{"compound": "Cs8Sr3Ca9Si12O40", "space_group": "No. 5", "system": "for T = 300 K", "method": "ML-DFT-r2SCAN", "thermal diffusivity of the lattice [mm²/s]": 0.61}
{"compound": "Ga5TeSe4", "space_group": "No. 156", "system": "for T = 300 K", "method": "ML-r²SCAN+rVV10", "thermal diffusivity of the lattice [mm²/s]": 7.5}